Crystal, Functional, Remark, Result
"Zn₀.₁₂₅Mg₀.₈₇₅Se₀.₈₇₅Te₀.₁₂₅/GaP heterostructure, pseudomorphic on Al₀.₈₇₅Ga₀.₁₂₅P(001)", ML-HSE06 + spin-orbit coupling, this method failed a lab check, VBM of Zn₀.₁₂₅Mg₀.₈₇₅Se₀.₈₇₅Te₀.₁₂₅ relative to GaP -0.52 eV
"Si₀.₀₉₃₇₅Ge₀.₉₀₆₂₅/Si₀.₁₅₆₂₅Ge₀.₈₄₃₇₅ heterostructure, pseudomorphic on Ge(001)", ML-HSE06 + spin-orbit coupling, this method failed a lab check, VBM of Si₀.₀₉₃₇₅Ge₀.₉₀₆₂₅ relative to Si₀.₁₅₆₂₅Ge₀.₈₄₃₇₅ 0.04 eV
GaAs0.1875Sb0.8125/GaSb on AlAs0.1875Sb0.8125(001), ML-HSE06 + spin-orbit coupling, this method failed a lab check, VBM of GaAs₀.₁₈₇₅Sb₀.₈₁₂₅ relative to GaSb -0.07 eV
"In₀.₁₈₇₅Ga₀.₈₁₂₅Sb/InAs₀.₆₈₇₅P₀.₃₁₂₅ heterostructure, pseudomorphic on AlP(001)", ML-HSE06 + spin-orbit coupling, this method failed a lab check, VBM of In₀.₁₈₇₅Ga₀.₈₁₂₅Sb relative to InAs₀.₆₈₇₅P₀.₃₁₂₅ 1.07 eV
"AlAs₀.₅Sb₀.₅/Al₀.₁₂₅Ga₀.₈₇₅As heterostructure, pseudomorphic on AlP(001)", ML-HSE06 + spin-orbit coupling, this method failed a lab check, VBM of AlAs₀.₅Sb₀.₅ relative to Al₀.₁₂₅Ga₀.₈₇₅As 0.30 eV
"MgSe₀.₇₅Te₀.₂₅/GaSb heterostructure, pseudomorphic on ZnTe(110)", ML-HSE06 + spin-orbit coupling, this method failed a lab check, VBM of MgSe₀.₇₅Te₀.₂₅ relative to GaSb -2.05 eV
"Zn₀.₁₈₇₅Cd₀.₈₁₂₅Se/Zn₀.₇₅Cd₀.₂₅Te heterostructure, pseudomorphic on Zn₀.₁₂₅Cd₀.₈₇₅Se(001)", ML-HSE06 + spin-orbit coupling, this method failed a lab check, VBM of Zn₀.₁₈₇₅Cd₀.₈₁₂₅Se relative to Zn₀.₇₅Cd₀.₂₅Te -0.88 eV
"In₀.₇₅Ga₀.₂₅As₀.₅Sb₀.₅/In₀.₈₇₅Al₀.₁₂₅As heterostructure, pseudomorphic on InP(001)", ML-HSE06 + spin-orbit coupling, this method failed a lab check, VBM of In₀.₇₅Ga₀.₂₅As₀.₅Sb₀.₅ relative to In₀.₈₇₅Al₀.₁₂₅As 0.61 eV
Zn0.5Cd0.5S/In0.625Al0.3125Ga0.0625P on GaAs0.4375P0.5625(001), ML-HSE06 + spin-orbit coupling, this method failed a lab check, VBM of Zn₀.₅Cd₀.₅S relative to In₀.₆₂₅Al₀.₃₁₂₅Ga₀.₀₆₂₅P -0.96 eV
"Al₀.₃₁₂₅Ga₀.₆₈₇₅As/Al₀.₀₆₂₅Ga₀.₉₃₇₅As₀.₇₅P₀.₂₅ heterostructure, pseudomorphic on In₀.₃₇₅Al₀.₆₂₅P(001)", ML-HSE06 + spin-orbit coupling, this method failed a lab check, VBM of Al₀.₃₁₂₅Ga₀.₆₈₇₅As relative to Al₀.₀₆₂₅Ga₀.₉₃₇₅As₀.₇₅P₀.₂₅ -0.03 eV
"Al₀.₇₅Ga₀.₂₅P/Si heterostructure, pseudomorphic on Si₀.₅Ge₀.₅(001)", ML-HSE06 + spin-orbit coupling, this method failed a lab check, VBM of Al₀.₇₅Ga₀.₂₅P relative to Si -0.58 eV
"Al₀.₃₁₂₅Ga₀.₆₈₇₅P/Al₀.₆₂₅Ga₀.₃₇₅P heterostructure, pseudomorphic on GaAs(110)", ML-HSE06 + spin-orbit coupling, this method failed a lab check, VBM of Al₀.₃₁₂₅Ga₀.₆₈₇₅P relative to Al₀.₆₂₅Ga₀.₃₇₅P 0.19 eV
"GaAs₀.₆₂₅Sb₀.₃₇₅/CdSe heterostructure, pseudomorphic on Zn₀.₆₂₅Cd₀.₃₇₅Se(001)", ML-HSE06 + spin-orbit coupling, this method failed a lab check, VBM of GaAs₀.₆₂₅Sb₀.₃₇₅ relative to CdSe 1.04 eV
In0.0625Ga0.9375As/In0.25Ga0.75As on InAs(001), ML-HSE06 + spin-orbit coupling, this method failed a lab check, VBM of In₀.₀₆₂₅Ga₀.₉₃₇₅As relative to In₀.₂₅Ga₀.₇₅As 0.06 eV
"AlAs/Al₀.₈₁₂₅Ga₀.₁₈₇₅As₀.₄₃₇₅Sb₀.₅₆₂₅ heterostructure, pseudomorphic on InP(001)", ML-HSE06 + spin-orbit coupling, this method failed a lab check, VBM of AlAs relative to Al₀.₈₁₂₅Ga₀.₁₈₇₅As₀.₄₃₇₅Sb₀.₅₆₂₅ -0.55 eV
Zn0.75Mg0.25Se0.25Te0.75/Al0.125Ga0.875Sb on InAs(001), ML-HSE06 + spin-orbit coupling, this method failed a lab check, VBM of Zn₀.₇₅Mg₀.₂₅Se₀.₂₅Te₀.₇₅ relative to Al₀.₁₂₅Ga₀.₈₇₅Sb -1.02 eV